Estimates for ideal, clean interfaces

Compound; Functional; Remark; Work of separation [J/m2]
film of TiC(100) [Fm-3m] on Zr(10-11) [P63/mmc]; ML-r2SCAN+rVV10; -; 3.8
film of Ni2B(101) [I4/mcm] on Sr2PdO3(001) [Immm]; ML-r2SCAN+rVV10; this method failed a lab check: work of separation; 1.4
film of CuAlO2(01-12) [R-3m] on RuS2(100) [Pa-3]; ML-r2SCAN+rVV10; -; 0.9
R-3m KErS2(10-14) on I4/mmm Ba2ZnN2(001); ML-r2SCAN+rVV10; -; 1
film of Ta(111) [Im-3m] on TaIr3(111) [Pm-3m]; ML-r2SCAN+rVV10; -; 4.9
R-3m HgIn(11-20) on P63/mmc Zr(0001); ML-r2SCAN+rVV10; -; 2.6
film of Pd(100) [Fm-3m] on BeS(100) [F-43m]; ML-r2SCAN+rVV10; this method failed a lab check: work of separation; 1.8
film of FePt(001) [P4/mmm] on PtS2(0001) [P-3m1]; ML-r2SCAN+rVV10; this method failed a lab check: work of separation; 2.3
film of ZrO2(100) [P42/nmc] on MgPdF6(01-12) [R-3]; ML-r2SCAN+rVV10; -; 0.9
P63/mmc VP(10-10) on P4mm BaTiO3(100); ML-r2SCAN+rVV10; this method failed a lab check: work of separation; 1.2
Im-3m Cs(100) on Fm-3m La(111); ML-r2SCAN+rVV10; -; 0.4
film of LiPd(10-10) [P-6m2] on SrCN2(11-20) [R-3m]; ML-r2SCAN+rVV10; this method failed a lab check: work of separation; 1.1
Fm-3m Pb(111) on Pnma PtGe(001); ML-r2SCAN+rVV10; -; 1.5
film of CrSi2(10-10) [P6222] on Cu2HgGeS4(110) [I-42m]; ML-r2SCAN+rVV10; -; 2.1
film of W2C(101) [Pbcn] on CrO2(110) [P42/mnm]; ML-r2SCAN+rVV10; -; 3.1
Pnma TaVO5(100) on P42/mnm MgF2(101); ML-r2SCAN+rVV10; -; 0.3
film of Fe3Si(111) [Fm-3m] on BaSe(100) [Fm-3m]; ML-r2SCAN+rVV10; this method failed a lab check: work of separation; 1.1
film of Ca(111) [Fm-3m] on RbF(100) [Fm-3m]; ML-r2SCAN+rVV10; this method failed a lab check: work of separation; 0.3
film of Sr2ZnN2(110) [I4/mmm] on BaO(100) [Fm-3m]; ML-r2SCAN+rVV10; -; 0.6
film of LaCd(110) [Pm-3m] on LiBr(100) [Fm-3m]; ML-r2SCAN+rVV10; this method failed a lab check: work of separation; 0.5
film of Mg(10-10) [P63/mmc] on PtTe2(0001) [P-3m1]; ML-r2SCAN+rVV10; -; 0.9
film of Pt(111) [Fm-3m] on TiAl(001) [P4/mmm]; ML-r2SCAN+rVV10; -; 6.3
P-6m2 NbN(10-11) on Pnma BaSi2O5(100); ML-r2SCAN+rVV10; this method failed a lab check: work of separation; 1.2
film of TlAgTe(101) [Pnma] on Li2PdO2(001) [Immm]; ML-r2SCAN+rVV10; -; 0.4
Cmcm CaAg(010) on Pm-3m LaZn(111); ML-r2SCAN+rVV10; -; 1.4
film of Ag(111) [Fm-3m] on BaCO3(100) [Pnma]; ML-r2SCAN+rVV10; this method failed a lab check: work of separation; 0.5
Ca(111) in contact with quartz-structured GeO2(0001); ML-r2SCAN+rVV10; this method failed a lab check: a work of adhesion's change between two substrates; 1.7
film of YSi(111) [Cmcm] on Pt3Si(11-1) [C2/m]; ML-r2SCAN+rVV10; -; 3.2
film of Ti2N(110) [P42/mnm] on MgAu(111) [Pm-3m]; ML-r2SCAN+rVV10; -; 3.2
film of Nb6C5(021) [C2/m] on ThRh3(110) [Pm-3m]; ML-r2SCAN+rVV10; -; 4.2
Pnnm PtGe2(010) on P63/mmc InSe(0001); ML-r2SCAN+rVV10; this method failed a lab check: work of separation; 0.3
Fm-3m ThGe(100) on P42/mmc PtS(101); ML-r2SCAN+rVV10; this method failed a lab check: work of separation; 2